Machine-learning estimates, not calculations

When the Pt_Si substitutional defect and Sr substituting for Si side by side in diamond cubic Si (Fd-3m) is calculated with estimated HSE06 (remark: shallow levels aren't counted), the thermodynamic charge transition level (-1/-2) from the valence band is 1.02 eV.

When O on Ga's site next to Zn on O's site in crystalline InGaZnO4, with Ga and Zn ordered in rows is calculated with ML-estimated HSE06, the binding energy (positive if they attract) (O_Ga(0) + Zn_O(0) → O_Ga–Zn_O(0)) is 3.67 eV.

When Ca on Hf's site next to Ti on Hf's site in ferroelectric orthorhombic HfO2 is calculated with surrogate HSE06 (remark: shallow levels aren't counted), the transition level above valence band (-2/-3) is 4.22 eV.

When Nb migration by the interstitial mechanism in SiC (P63mc) (4H, charge 0) is calculated with estimated HSE06, the activation energy for migration is 2.39 eV.

When N on As's site next to N on As's site in zinc-blende AlAs is calculated with surrogate HSE06, the defect-pair binding energy for N_As(0) + N_As(0) → N_As–N_As(0) is -0.22 eV.

We ran ML-estimated HSE06 on the nearest-neighbour pair of an extra N atom between lattice sites and Zr on the Si sublattice in α-quartz SiO2 and found that its binding energy for Zr_Si(0) + N_i(+1) → Zr_Si–N_i(+1) is 0.49 eV.

We ran ML-predicted HSE06 on a complex of one Cl atom in an interstitial position and a single Zn atom replacing Al at nearest-neighbour separation in corundum (Al2O3) and found that its charge-conserving binding energy for Zn_Al(0) + Cl_i(+1) → Zn_Al–Cl_i(+1) is 0.92 eV.

When the Cu-on-Zn substitution and the Ta_Zn substitutional defect on neighbouring sites in wurtzite ZnO is calculated with ML-HSE06 (remark: shallow levels aren't counted), the +1/0 transition level relative to the CBM (downward) is 0.02 eV.

When a complex of an iron atom occupying an indium site and tungsten replacing an indium atom in c-In2O3 is calculated with ML-predicted HSE06 (remark: shallow levels aren't counted), the +3/+2 level, VBM-referenced is 1.25 eV.

When Ti in place of one Mo atom beside substitutional Fe on the Mo sublattice in molybdenite (MoS2) (P63/mmc) is calculated with ML-estimated HSE06 (remark: shallow levels aren't counted), the location of ε(0/-1) above the valence band edge is 0.19 eV.

When P occupying one Si site in the first coordination shell of an interstitial Mn atom in beta-Si3N4 is calculated with ML-HSE06, the complex binding energy for total charge +2 is -0.33 eV.

We ran ML-predicted HSE06 on a nearest-neighbor pair of sodium on the aluminum site and a C_Al substitution in wurtzite AlN (remark: shallow levels aren't counted) and found that its -1/-3 thermodynamic level below the CBM is 0.57 eV.

We ran estimated HSE06 on the Hf monovacancy paired with Cd substituting for Zr at nearest-neighbour distance in HfZrO4 (Pc) (an ordered alloy) and found that its fixed-charge binding energy (q = -3) is 0.23 eV.

When Li at an interstitial site as a nearest neighbour of Hf substituting for Cd in zinc-blende CdTe is calculated with estimated HSE06 (remark: shallow levels aren't counted), the thermodynamic charge transition level (+3/+1) from the valence band is 1.12 eV.

When S at an O site paired with an extra, interstitial Be atom in monoclinic ZrO2 (P21/c) is calculated with ML-estimated HSE06, the fixed-charge binding energy (q = +6) is -1 eV.

We ran ML-estimated HSE06 on Hf on Ga's site next to interstitial Co in alpha-GaN (remark: shallow levels aren't counted) and found that its +1/0 level below the conduction band minimum is 0.1 eV.

When a Cd_Y substitution next to a Cu_i interstitial in cubic Y2O3 (Ia-3) is calculated with ML-predicted HSE06, the pair binding energy at total charge +3 is 0.39 eV.

When vacancy-mediated Sr diffusion in ZnS (F-43m) (zinc-blende, on Zn's site, paired with a vacancy of Zn, charge -2) is calculated with estimated HSE06, the migration enthalpy is 1.71 eV.

When Sn on Zr moving with a neighbouring V_Zr in rock-salt ZrN is calculated with surrogate r2SCAN, the migration barrier is 3.76 eV.

When Pt_i in charge state 0 in rhombohedral LiTaO3 is calculated with ML-predicted HSE06, the migration enthalpy is 1.01 eV.

When Sb_i in charge state +3 in YOF (rhombohedral) is calculated with surrogate r2SCAN, the diffusion barrier is 2.11 eV.

When antimony substituting for germanium paired with a strontium atom occupying a germanium site in rutile GeO2 is calculated with ML-predicted HSE06, the energy gain upon Sb_Ge(+1) + Sr_Ge(0) → Sb_Ge–Sr_Ge(+1) is 0.27 eV.

When the Si_N–V_N complex in TiN (Fm-3m) (rock-salt) is calculated with surrogate r2SCAN, the migration enthalpy is 3.93 eV.

We ran ML-predicted r2SCAN on B interstitial in Ir (fcc) and found that its hopping barrier for long-range diffusion is 1.68 eV.